crystal; functional; valence-band edge of the film above that of the substrate [eV]
Pnma Ca3SiO(100) on I-42d CuGaSe2(110), fit 2; ML-r²SCAN+rVV10 with HSE06 band edges; 0.92